Estimated by a model fitted to DFT

When Au migration by the interstitial mechanism in GaP (F-43m) (zinc-blende, charge +1) is calculated with estimated r²SCAN, the migration barrier is 0.55 eV.
When Mn interstitial migration in zinc telluride (2+ charge state) is calculated with surrogate HSE, the migration barrier is 0.52 eV.
We ran surrogate r²SCAN on As interstitial migration in polar orthorhombic hafnium oxide (Pca2<sub>1</sub>, orthorhombic) (3+ charge state) and found that its migration barrier is 2.06 eV.
When vanadium interstitial migration in anatase titanium dioxide (I4<sub>1</sub>/amd, tetragonal) (2+ charge state) is calculated with surrogate r²SCAN, the migration barrier is 1.23 eV.
When migration of the N<sub>Si</sub>–V<sub>Si</sub> pair in 3C-silicon carbide (F-43m, cubic) (1+ charge state) is calculated with surrogate r²SCAN, the migration barrier is 6.79 eV.
We ran surrogate r²SCAN on migration of the Sr<sub>Ge</sub>–V<sub>Ge</sub> pair in germanium (2- charge state) and found that its migration barrier is 2.15 eV.
We ran ML-r²SCAN on Mo interstitial migration in rhombohedral lanthanum aluminate (R-3c, rhombohedral) (neutral charge state) and found that its migration barrier is 1.39 eV.
When migration of the Re<sub>Si</sub>–V<sub>Si</sub> pair in C54 titanium disilicide (Fddd, orthorhombic) is calculated with ML-r²SCAN, the migration barrier is 1.72 eV.
We ran ML-predicted r²SCAN on vanadium migration by the interstitial mechanism in BeO (P63mc) (wurtzite, charge 0) and found that its migration barrier is 1.44 eV.
When Mn migration by the interstitial mechanism in CdTe (F-43m) (zinc-blende, charge +1) is calculated with surrogate HSE, the migration barrier is 0.64 eV.
When Au interstitial migration in zinc-blende boron nitride (F-43m, cubic) (1+ charge state) is calculated with surrogate r²SCAN, the migration barrier is 1.33 eV.
We ran ML-predicted r²SCAN on S interstitial migration in rutile germanium dioxide (P4<sub>2</sub>/mnm, tetragonal) (2+ charge state) and found that its migration barrier is 1.61 eV.